Estimates, from a fitted model

# ML-estimated energy gap [eV]; ML-estimated Debye temperature [K]
Ba4Si3S9Cl2 (P63, no. 173): 3.75 230
Al0.01Zn0.99Se0.99P0.01: 2.67 280
Tm2SrS4: 2.99 290
Al0.8In0.2P: 2.41 450
Ge4NiS4: 0.96 330
Hg0.4Cd0.6S: 1.62 190
AgCr4.96Sc0.04Se8: 0.73 230
CuGa0.21In0.79Te2: 1.06 200
Mo0.6W0.4S0.62Se1.38 (P-6m2, no. 187): 1.68 260
RbPSnSe4: 1.94 150
EuCrCuSe3: 1.20 220
Na0.5Cs0.5AlSi2S6: 3.90 280
Cu2Si7: 0.74 510
Sr3Nd2P4Se16 (Pbcn, no. 60): 2.13 200
Ba2SmBiTe5 (Cmc21): 1.03 170
K0.02Na1.98SnO3: 4.16 480